Machine-learning estimates, not calculations

Formula & System & Method & Remark & Result \\
\hline
monoclinic HfO2 & beryllium replacing a hafnium atom next to a tin atom occupying a hafnium site & surrogate HSE06 & shallow levels aren't counted & transition level below conduction band (0/-2) 4.23 eV \\
α-Al2O3 & substitutional As on the Al site immediately neighbouring a vacant Al site & ML-estimated HSE06 & shallow levels aren't counted & transition level below conduction band (0/-1) 6.84 eV \\